Task: estimate the ML-r2SCAN+rVV10 with HSE06 band edges result for the GdTaO4(001)/Bi2Se3(0001) interface (remark: 4f levels left out).
Answer: valence band offset Ev(GdTaO4) − Ev(Bi2Se3) -2.51 eV

Task: estimate the ML-r2SCAN+rVV10 with HSE06 band edges result for the MgBr2(0001)/BeO(0001)A interface.
Answer: valence band offset Ev(MgBr2) − Ev(BeO) 0.00 eV

Q: What does ML-r2SCAN+rVV10 with HSE06 band edges give for the MoO3(100)/Ge(100) interface?
A: The valence band offset Ev(MoO3) − Ev(Ge) is -2.92 eV.

Q: What does ML-r2SCAN+rVV10 with HSE06 band edges give for the ScN(100)/Sc2O3(100) interface, fit 2?
A: The valence band offset Ev(ScN) − Ev(Sc2O3) is 2.72 eV.

Task: estimate the ML-r2SCAN+rVV10 with HSE06 band edges result for F-43m CdSe(110) on P63/mmc K3P(10-11), fit 2.
Answer: valence band offset Ev(CdSe) − Ev(K3P) -1.30 eV

Task: estimate the ML-r2SCAN+rVV10 with HSE06 band edges result for the BeTe(100)/trigonal SiO2(10-10) interface, fit 2.
Answer: valence band offset Ev(BeTe) − Ev(SiO2) 4.05 eV

Q: What does ML-r2SCAN+rVV10 with HSE06 band edges give for the CdO(100)/ZnAl2S4(110) interface?
A: The valence band offset Ev(CdO) − Ev(ZnAl2S4) is 0.07 eV.

Q: What does ML-r2SCAN+rVV10 with HSE06 band edges give for F-43m BN(100) on P3121 BeF2(10-10)?
A: The valence band offset Ev(BN) − Ev(BeF2) is 4.84 eV.

Task: estimate the ML-r2SCAN+rVV10 with HSE06 band edges result for the GdTaO4(001)/MgCl2(0001) interface (remark: 4f levels left out).
Answer: valence band offset Ev(GdTaO4) − Ev(MgCl2) 0.63 eV

Q: What does ML-r2SCAN+rVV10 with HSE06 band edges give for the SrCuAs(10-10)/InN(11-20) interface?
A: The valence band offset Ev(SrCuAs) − Ev(InN) is 1.59 eV.

Task: estimate the ML-r2SCAN+rVV10 with HSE06 band edges result for Fm-3m KCl(110) on Fd-3m Ge(110), fit 3.
Answer: valence band offset Ev(KCl) − Ev(Ge) -4.40 eV

Task: estimate the ML-r2SCAN+rVV10 with HSE06 band edges result for F-43m AlP(110) on R-3m Ba3Nb2O8(01-12), fit 2.
Answer: valence band offset Ev(AlP) − Ev(Ba3Nb2O8) 2.78 eV

Task: estimate the ML-r2SCAN+rVV10 with HSE06 band edges result for the hexagonal CdS(10-10)/Cs2PtC2(11-20) interface.
Answer: valence band offset Ev(CdS) − Ev(Cs2PtC2) -1.80 eV

Q: What does ML-r2SCAN+rVV10 with HSE06 band edges give for the KLaO2(0001)/CaO(100) interface?
A: The valence band offset Ev(KLaO2) − Ev(CaO) is 2.56 eV.

Task: estimate the ML-r2SCAN+rVV10 with HSE06 band edges result for P-3m1 Ge2As2Te5(0001) on P-3m1 MgI2(0001).
Answer: valence band offset Ev(Ge2As2Te5) − Ev(MgI2) 2.12 eV

Q: What does ML-r2SCAN+rVV10 with HSE06 band edges give for the Na2HgO2(110)/rhombohedral MoS2(0001) interface?
A: The valence band offset Ev(Na2HgO2) − Ev(MoS2) is -0.28 eV.

Q: What does ML-r2SCAN+rVV10 with HSE06 band edges give for the CuInTe2(110)/c-BN(110) interface?
A: The valence band offset Ev(CuInTe2) − Ev(BN) is 2.62 eV.

Task: estimate the ML-r2SCAN+rVV10 with HSE06 band edges result for the SrCuAs(10-10)/CdZnTe2(100) [zincblende (110)] interface.
Answer: valence band offset Ev(SrCuAs) − Ev(CdZnTe2) 1.20 eV

Task: estimate the ML-r2SCAN+rVV10 with HSE06 band edges result for the LaSeF(10-12)/FeSe2(010) interface.
Answer: valence band offset Ev(LaSeF) − Ev(FeSe2) -0.91 eV

Task: estimate the ML-r2SCAN+rVV10 with HSE06 band edges result for the Ca3Ti2O7(100)/CdTe(110) interface.
Answer: valence band offset Ev(Ca3Ti2O7) − Ev(CdTe) -1.68 eV

Task: estimate the ML-r2SCAN+rVV10 with HSE06 band edges result for the BiNbO4(110)/YPtSb(110) interface.
Answer: valence band offset Ev(BiNbO4) − Ev(YPtSb) -3.56 eV

Task: estimate the ML-r2SCAN+rVV10 with HSE06 band edges result for P63mc GaN(10-10) on I4/mmm Li2CN2(101).
Answer: valence band offset Ev(GaN) − Ev(Li2CN2) 0.35 eV

Task: estimate the ML-r2SCAN+rVV10 with HSE06 band edges result for the Sr2Ta2O7(010)/CaH2(001) interface.
Answer: valence band offset Ev(Sr2Ta2O7) − Ev(CaH2) -2.46 eV

Task: estimate the ML-r2SCAN+rVV10 with HSE06 band edges result for the LaOF(101)/InF3(0001) interface.
Answer: valence band offset Ev(LaOF) − Ev(InF3) 3.62 eV